Machine-learning estimates (not simulated directly):

Compound  Space group  Theory  Hole mass [m_e]
rhombohedral C9H6O4Zn  R-3m  ML-r2SCAN+rVV10  4.9
monoclinic KLuCu3Ni3(P2O7)4  P2  ML-r2SCAN+U  12.7
triclinic TlAuBr6  P-1  ML-r2SCAN+rVV10  2.40
tetragonal NbTl2BiTe3F4  I4mm  ML-r2SCAN+rVV10  0.36
monoclinic Ni2TiSi2O8  Pc  ML-r2SCAN+U  8.5
In4TiO8  C2/m  ML-r2SCAN  4.6
orthorhombic HfGeSe3  Pnma  ML-r2SCAN+rVV10  0.87
tetragonal Fr2FeF5  P4/mmm  ML-r2SCAN  7.8
orthorhombic titanium(III) oxyfluoride  Pmmn  ML-r2SCAN+U  6.2
hexagonal sodium ditelluride  P63/mmc  ML-r2SCAN+rVV10  0.83
hexagonal ordered Sr0.5Ca0.5Te  P63/mmc  ML-r2SCAN+rVV10  0.58
orthorhombic V2SnP2WO11  Pmmm  ML-r2SCAN+U  8.2
tetragonal ZnVOF5  I4mm  ML-r2SCAN+rVV10  3.6
triclinic NiCrP2O7  P-1  ML-r2SCAN+U  20.7
monoclinic C7H12AlBCl6N2  P21  ML-r2SCAN+rVV10  11.6
TlBeI3  Pna21  ML-r2SCAN+rVV10  1.96
triclinic B18H12ClN2O2Rh  P-1  ML-r2SCAN+rVV10  12.6
orthorhombic In5Bi4Sb6I2Cl3O20  P2221  ML-r2SCAN  1.99
UO(Sb2O7)  C2/m  ML-r2SCAN+rVV10  3.3
Lu3Ga5O12  Ia-3d  ML-r2SCAN  5.8
rhombohedral Na4BaAs2  R-3m  ML-r2SCAN+rVV10  1.04
InAl3Sb4  P-43m  ML-r2SCAN+rVV10  0.39
Bi2SF4  Cm  ML-r2SCAN  1.60
LiCrHf2O6  P21/c  ML-r2SCAN+U  8.8
tetragonal KCrO4  I41/a  ML-r2SCAN  13.0
hexagonal Ba4Sm4Zn3PtO15  P63mc  ML-r2SCAN  8.0
triclinic Cs4Pr2Sc10Cu2Se3S20  P-1  ML-r2SCAN  2.04
triclinic KLi2Ca5CuCl14  P-1  ML-r2SCAN+rVV10  23.3
triclinic PdSi4O9N2  P-1  ML-r2SCAN  11.2
hexagonal KY3SiO7  P63  ML-r2SCAN  3.7
orthorhombic Ra2SrCaO4  C2221  ML-r2SCAN  1.74
LaAsS4  I41/acd  ML-r2SCAN  1.85